ML-r²SCAN with hybrid band edges predicts that an a-Nb₀.₅Si₀.₅O₁.₆₄N₀.₄₁/GaN stack (remark: a learned potential made the glass; this method failed a lab check) has an electron barrier of 1.07 eV.
ML-r²SCAN with hybrid band edges predicts that an a-Ti₀.₆Mg₀.₄O₁.₆/SiGe₃ stack (remark: a learned potential made the glass; this method failed a lab check) has an electron barrier of 1.29 eV.
ML-r²SCAN with hybrid band edges predicts that amorphous Tm1O1.29N0.14 on Si (remark: a learned potential made the glass; this method failed a lab check; 4f levels left out) has an electron barrier of 1.52 eV.
ML-r²SCAN with hybrid band edges gives an a-Zr₀.₆Sc₀.₄O₁.₁N₀.₄₇/GaN stack (remark: a learned potential made the glass; this method failed a lab check) an electron barrier of 0.80 eV.
ML-r²SCAN with hybrid band edges predicts that an a-Gd₀.₅Sc₀.₅O₀.₉₁N₀.₃₉/GaN stack (remark: a learned potential made the glass; this method failed a lab check) has an electron barrier of 0.99 eV.
ML-r²SCAN with hybrid band edges predicts that an a-B₀.₆Ti₀.₄O₁.₇/GaAs stack (remark: a learned potential made the glass; this method failed a lab check) has an electron barrier of 1.29 eV.
ML-r²SCAN with hybrid band edges gives an a-Mg₀.₇Zr₀.₃O₁.₃/4H-SiC stack (remark: a learned potential made the glass; this method failed a lab check) an electron barrier of 0.36 eV.
ML-r²SCAN with hybrid band edges gives amorphous SrO on Ge (remark: a learned potential made the glass; this method failed a lab check) an electron barrier of 1.66 eV.
ML-r²SCAN with hybrid band edges gives an a-Fe₀.₇La₀.₃O₁.₅/WS₂ monolayer stack (remark: a learned potential made the glass; this method failed a lab check) an electron barrier of 1.79 eV.
ML-r²SCAN with hybrid band edges gives amorphous Ta0.8N0.2O2.3 on GaN (remark: a learned potential made the glass; this method failed a lab check) an electron barrier of 1.14 eV.
ML-r²SCAN with hybrid band edges predicts that an a-Ta₀.₉La₀.₁O₂.₄/GaSb stack (remark: a learned potential made the glass; this method failed a lab check) has an electron barrier of 1.39 eV.
ML-r²SCAN with hybrid band edges gives amorphous Ta2Ti2O9 on monolayer WSe2 (remark: a learned potential made the glass; this method failed a lab check) an electron barrier of -0.06 eV.
ML-r²SCAN with hybrid band edges predicts that amorphous Si0.9V0.1O2.05 on 4H-SiC (remark: a learned potential made the glass; this method failed a lab check) has an electron barrier of 2.02 eV.
ML-r²SCAN with hybrid band edges predicts that amorphous Al0.8Nd0.2O0.91N0.39 on monolayer WS2 (remark: a learned potential made the glass; this method failed a lab check; 4f levels left out) has an electron barrier of 2.15 eV.
ML-r²SCAN with hybrid band edges predicts that amorphous Ge0.5Nb0.5O1.37N0.59 on GaN (remark: a learned potential made the glass; this method failed a lab check) has an electron barrier of 0.58 eV.
ML-r²SCAN with hybrid band edges gives an a-Nd₀.₆Al₀.₄O₁.₅/InGaP₂ stack (remark: a learned potential made the glass; this method failed a lab check; 4f levels left out) an electron barrier of 1.98 eV.
ML-r²SCAN with hybrid band edges gives an a-Zr₀.₉Al₀.₁O₁.₉₅/Ge stack (remark: a learned potential made the glass; this method failed a lab check) an electron barrier of 2.20 eV.
ML-r²SCAN with hybrid band edges predicts that an a-Sn₀.₉Ti₀.₁O₂/GaN stack (remark: a learned potential made the glass; this method failed a lab check) has an electron barrier of -0.95 eV.
ML-r²SCAN with hybrid band edges gives an a-Ti₀.₈In₀.₂O₁.₆₃N₀.₁₈/4H-SiC stack (remark: a learned potential made the glass; this method failed a lab check) an electron barrier of -0.63 eV.
ML-r²SCAN with hybrid band edges gives an a-Sc₀.₈Nd₀.₂O₁.₂₉N₀.₁₄/Ga₂AsP stack (remark: a learned potential made the glass; this method failed a lab check; 4f levels left out) an electron barrier of 1.43 eV.
ML-r²SCAN with hybrid band edges gives amorphous Ga0.8Ba0.2O1.4 on 4H-SiC (remark: a learned potential made the glass; this method failed a lab check) an electron barrier of -0.60 eV.
ML-r²SCAN with hybrid band edges gives an a-B₀.₉La₀.₁O₁.₅/GaN stack (remark: a learned potential made the glass; this method failed a lab check) an electron barrier of 4.25 eV.
ML-r²SCAN with hybrid band edges predicts that an a-Be₀.₇Hf₀.₃O₁.₃/SiGe stack (remark: a learned potential made the glass; this method failed a lab check) has an electron barrier of 2.69 eV.
ML-r²SCAN with hybrid band edges predicts that an a-Al₀.₇Nb₀.₃O₁.₈/4H-SiC stack (remark: a learned potential made the glass; this method failed a lab check) has an electron barrier of 0.26 eV.
ML-r²SCAN with hybrid band edges gives an a-Zr₀.₇Hf₀.₃O₁.₂₂N₀.₅₂/WSe₂ monolayer stack (remark: a learned potential made the glass; this method failed a lab check) an electron barrier of 0.89 eV.
ML-r²SCAN with hybrid band edges gives an a-Sc₀.₇Mg₀.₃O₁.₃₅/InGaP₂ stack (remark: a learned potential made the glass; this method failed a lab check) an electron barrier of 1.94 eV.
ML-r²SCAN with hybrid band edges gives an a-Ba₀.₇Al₀.₃O₁.₁₅/InAlAs₂ stack (remark: a learned potential made the glass; this method failed a lab check) an electron barrier of 1.53 eV.
ML-r²SCAN with hybrid band edges predicts that an a-Al₀.₈La₀.₂O₀.₉₁N₀.₃₉/GaN stack (remark: a learned potential made the glass; this method failed a lab check) has an electron barrier of 1.81 eV.
ML-r²SCAN with hybrid band edges predicts that an a-Dy₀.₈Zr₀.₂O₁.₆/InGaP₂ stack (remark: a learned potential made the glass; this method failed a lab check; 4f levels left out) has an electron barrier of 1.71 eV.
ML-r²SCAN with hybrid band edges gives an a-Ti₀.₈Hf₀.₂O₂/GaN stack (remark: a learned potential made the glass; this method failed a lab check) an electron barrier of 0.73 eV.
ML-r²SCAN with hybrid band edges predicts that amorphous Al0.5Ta0.5O1.71N0.19 on GaN (remark: a learned potential made the glass; this method failed a lab check) has an electron barrier of 1.58 eV.
ML-r²SCAN with hybrid band edges gives an a-Hf₀.₉Mg₀.₁O₁.₁₆N₀.₅/GaN stack (remark: a learned potential made the glass; this method failed a lab check) an electron barrier of 1.13 eV.